{"compound": "ZrCoZn₃", "space_group": "P2₁/m, No. 11", "method": "ML-r²SCAN, from the Fermi surface", "average plasma frequency [eV]": 2.67}
{"compound": "NbNi3 on AlSb(001)", "method": "ML-r2SCAN", "interface energy per unit area [J/m^2]": 0.65}
{"compound": "Ca8Gd15CrO32", "space_group": "C2/m", "method": "ML-r2SCAN", "shear modulus μ [GPa]": 50}
{"compound": "P-4m2 InGaSb2(100) [zincblende (110)] on Pnna BiTaO4(110)", "method": "ML-r²SCAN+rVV10 with HSE06 band edges", "barrier height for holes going from the film to the substrate [eV]": 3.31}
{"compound": "Ca3AuSc3Pd2", "space_group": "P-62m", "method": "ML-r2SCAN", "bulk modulus K [GPa]": 56}
{"compound": "amorphous Ga₆Ge₃₂Se₄₇Te₁₅", "method": "an ML model of a learned potential", "density ρ [g cm⁻³]": 4.61}
{"compound": "CaZnO₂", "space_group": "R-3m, No. 166", "system": "Cu at an interstitial site", "method": "an ML model of the study of a defect (r²SCAN, against HSE06's band edges)", "remark": "further charges may be stable", "E_form (mid-gap Fermi level, growth conditions favoring the defect) [eV]": 2.23}
{"compound": "AuSn(10-11) contact to MgCN₂(01-12)", "method": "ML-r²SCAN+rVV10 with HSE06 band edges", "remark": "this method failed a lab check", "electron Schottky barrier [eV]": 2.81}
{"compound": "Sr₄Ir₃Si₂₀ (111)", "space_group": "Pm-3n, No. 223", "method": "ML-r2SCAN", "surface energy [J/m^2]": 1.03}
{"compound": "In6SiSn2", "space_group": "C2/m", "method": "ML-r2SCAN", "ωp [eV]": 6.67}
{"compound": "Ca₂Ni₃PtSb₄", "space_group": "P-4m2, No. 115", "method": "ML-r2SCAN", "resistivity ρ at 300 K [μΩ cm]": 31.3}
{"compound": "amorphous Si69Fe17Al14 oxide", "method": "ML-r²SCAN with HSE06's shift", "remark": "a learned potential made the glass; this method failed a lab check", "estimated Eg (Tauc) [eV]": 4.87}
{"compound": "BiCu₂S₃ (0001)", "space_group": "P-3m1, No. 164", "method": "ML-r2SCAN", "surface energy [J/m^2]": 0.19}
{"compound": "YIn₀.₂₅Sc₀.₇₅O₃–SrHfO₃ heterointerface, pseudomorphic on Sr₀.₅Pb₀.₅SnO₃(001)", "method": "an ML model of a dielectric-dependent hybrid+SOC", "remark": "this method failed a lab check", "barrier height for holes going from the first layer to the second layer [eV]": 0.54}
{"compound": "Ba₆InS₂Cl₃", "space_group": "C2/m, No. 12", "method": "ML-r²SCAN+rVV10", "estimated E_gap [eV]": 0.00}
{"compound": "Sb₁₆Se₂₁O₃ (011)", "space_group": "P-1, No. 2", "system": "from the bulk band edges", "method": "ML-r²SCAN+rVV10", "valence band maximum below the vacuum level [eV]": 5.51}
{"compound": "Zr₄NiCo", "space_group": "I422, No. 97", "method": "ML-r2SCAN", "ωp [eV]": 2.70}
{"compound": "Pn-3m SiC2N4(100) on Fm-3m Rb2TeCl6(111)", "method": "ML-r²SCAN+rVV10", "remark": "this method failed a lab check", "W_sep [J/m^2]": 0.43}
{"compound": "GeS₂ (112)", "space_group": "I2₁2₁2₁, No. 24", "method": "ML-r²SCAN+rVV10", "surface energy [J/m^2]": 0.56}
{"compound": "Cu₂MnTiS₄", "space_group": "I-4, No. 82", "method": "ML-r2SCAN", "shear modulus μ [GPa]": 21.2}
{"compound": "Fm-3m K2SiF6(111) on F-43m InAs(110)", "method": "ML-r²SCAN+rVV10", "remark": "this method failed a lab check", "W_sep [J/m^2]": 0.16}
{"compound": "K₃MoO₅ (11-20)", "space_group": "P6₃mc, No. 186", "method": "ML-RPBE", "RPBE adsorption energy of H [eV]": -1.55}
{"compound": "Mg₂Zn₃Cr₅Cl₁₂F₁₈", "space_group": "Fmm2, No. 42", "method": "ML-HSE06", "estimated E_gap [eV]": 0.74}
{"compound": "BiSn₃Te₄", "space_group": "R-3m, No. 166", "method": "ML-r²SCAN+rVV10", "estimated E_gap [eV]": 0.00}
{"compound": "Si₃Ag₈Hg₄GeSe₁₆", "space_group": "P-1, No. 2", "system": "neutral vacant Ag site, Ag-rich limit", "method": "ML-r2SCAN", "defect formation energy [eV]": 0.55}
{"compound": "Tl₄I₃F", "space_group": "Immm, No. 71", "method": "ML-r²SCAN+rVV10", "electron effective mass m* [m₀]": 0.34}
{"compound": "CaTi₄N₆", "space_group": "C2/m, No. 12", "method": "ML-HSE06", "estimated E_gap [eV]": 1.52}
{"compound": "SrHg2O3", "space_group": "Pmmn", "method": "ML-HSE06", "E_f [eV/atom]": -1.10}
{"compound": "amorphous Ge₃₉Sb₁₄Si₃₁Te₁₆", "method": "ML-r²SCAN+rVV10", "remark": "a learned potential made the glass", "E [GPa]": 58}
{"compound": "amorphous Ti₀.₇₃La₀.₁₇Zr₀.₁O₁.₉₁₅", "method": "ML-r²SCAN+rVV10", "remark": "a learned potential made the glass", "formation energy per atom (E_form) [eV/atom]": -3.46}
{"compound": "amorphous B₀.₅₁Hf₀.₂₂Si₀.₁₆Ge₀.₁₁O₁.₇₄₅", "method": "ML-r²SCAN+rVV10", "remark": "a learned potential made the glass", "density ρ [g cm⁻³]": 3.87}
{"compound": "Hf4ZnAs", "space_group": "C2/m", "method": "ML-r2SCAN", "ωp [eV]": 3.42}